Machine-learning estimates, not calculations

Calculations on Cr migration by the interstitial mechanism in GeO2 [P42/mnm] (rutile, charge 0) with ML-estimated r2SCAN yield a kinetic barrier to long-range diffusion of 1 eV.
Calculations on a complex of a Br atom occupying an O site and a missing O atom in monoclinic HfO2 with surrogate HSE06 yield a E_B (neutral) of 0.91 eV.
With estimated HSE06, we obtain for the C_O-Sr_Hf pair in HfZrO4 [Pc] (an ordered alloy) a stabilization energy of the pair in C_O(+1) + Sr_Hf(-2) → C_O–Sr_Hf(-1) of 0.97 eV.
Calculations on the 1NN complex of La occupying one Sr site with substitutional C on the O site in tetragonal SrTiO3 with estimated HSE06 (remark: shallow levels aren't counted) yield a ε(+7/+5) referenced to the valence band edge of 1.83 eV.
Calculations on a Ni_i interstitial next to an extra, interstitial oxygen atom in bixbyite In2O3 [Ia-3] with estimated HSE06 (remark: shallow levels aren't counted) yield a thermodynamic +2/0 level above the valence band of 1.61 eV.
With surrogate HSE06, we obtain for the B_C-Ca_C pair in 4H-SiC a binding energy (attraction positive) for B_C(-1) + Ca_C(+1) → B_C–Ca_C(0) of 1.17 eV.
Calculations on the Ba_Mg-Co_i pair in rock-salt MgO with ML-predicted HSE06 yield a pair binding energy (Ba_Mg(0) + Co_i(+3) → Ba_Mg–Co_i(+3)) of 0.19 eV.
Calculations on Sb on the Ge site paired with a Ge vacancy [-1] in germanium with ML-r2SCAN yield a diffusion barrier of 1.01 eV.